Output of a DFT surrogate for possibly hypothetical materials (not simulated directly).

ML-r²SCAN run on TiCoCu₂ in I4/mmm finished: formation energy with SOC = -0.14 eV per atom